cubic cadmium sulfide (110) on top of potassium zinc fluoride (110) by ML-r²SCAN+rVV10 with HSE06 band edges → valence offset (film less substrate) 2.30 eV
zinc diphosphide (001) on top of yttrium fluoride (101) by ML-r²SCAN+rVV10 with HSE06 band edges → valence offset (film less substrate) 5.93 eV
F-43m AgI(110) on Pnma SnS(100) by ML-r²SCAN+rVV10 with HSE06 band edges → valence offset (film less substrate) -0.83 eV
rubidium manganese fluoride (100) on top of MgAs4(101) by ML-r²SCAN+rVV10 with HSE06 band edges → valence offset (film less substrate) -2.16 eV
yttrium fluoride (010) on top of hexagonal molybdenum ditelluride (0001) by ML-r²SCAN+rVV10 with HSE06 band edges → valence offset (film less substrate) -5.62 eV
gadolinium vanadate (100) on top of copper germanium selenide (010) by ML-r²SCAN+rVV10 with HSE06 band edges (remark: 4f levels left out) → valence offset (film less substrate) -3.60 eV
rubidium auride (110) on top of Ba3Nb2O8(01-12), fit 3 by ML-r²SCAN+rVV10 with HSE06 band edges → valence offset (film less substrate) 3.70 eV
potassium bismuthide (0001) on top of niobium dioxide (100) by ML-r²SCAN+rVV10 with HSE06 band edges → valence offset (film less substrate) 0.70 eV
magnesium cyanamide (11-20) on top of cadmium chloride (0001), fit 2 by ML-r²SCAN+rVV10 with HSE06 band edges → valence offset (film less substrate) 3.22 eV
zirconium germanate (112) on top of hexagonal molybdenum ditelluride (0001) by ML-r²SCAN+rVV10 with HSE06 band edges → valence offset (film less substrate) -3.49 eV
potassium oxide (111) on top of boron carbide (010) by ML-r²SCAN+rVV10 with HSE06 band edges → valence offset (film less substrate) 0.48 eV
F-43m TiNiSn(110) on P4/nmm LaSF(001) by ML-r²SCAN+rVV10 with HSE06 band edges → valence offset (film less substrate) 2.00 eV